Estimates, from a fitted model

# ML-estimated volume per atom [Å³]; ML-estimated shear modulus [gigapascals]
GdNiSi 17.68, 53
NaNd₂DyTa₆Se₂₀ 24.5, 22.2
Nd₀.₉₇MnAsO₀.₉₇F₀.₀₃ 18.32, 39.2
BrDyIn₂O₄ [No. 123] 15.79, 41.4
Sr₂Bi₅ClO₉ [No. 34] 18.33, 24.0
Ba₂Ag₃AsO₆ 17.24, 23.6
Ba₂Sc₅HO₁₀ 12.98, 66
MgSe₃ 23.9, 19.6
Sr7Zr(BO3)6 13.33, 36.2
In₄GaAgS₈ 23.2, 20.7
TbCrBi [No. 216] 24.1, 32.5
Sr₂BaFeO₄F [No. 140] 15.32, 45.2
B₃F₂₂P₃ 13.39, 6.5
C₉F₆GaO₂ 13.42, 6.0
Yb₂CdTe₂O₅ 16.18, 35.3
Pr0.49Nd0.147Sm0.063Ca0.3CoO3 10.84, 90